- Ba$_2$GaRuO$_6$ (No. 225): ML-HSE06 high-frequency dielectric constant 5.59
- Na$_3$Pu$_3$MoRh$_2$O$_{18}$ (No. 136): ML-HSE06 high-frequency dielectric constant 5.99
- C$_6$H$_{12}$P$_6$O$_2$N$_8$Cl$_6$ (No. 2): ML-HSE06, on the structure from r2SCAN+U high-frequency dielectric constant 2.69
- Na$_2$SnO$_4$ (No. 189): ML-r2SCANh high-frequency dielectric constant 2.75